According to ML-r²SCAN, SrZnBeO3 in Cc has a m_e* of 0.4 m₀.
According to ML-r2SCAN+rVV10, the single-layer TiS3/Re(0001) interface has an ideal work of separation (unrelaxed) of 3.8 J/m².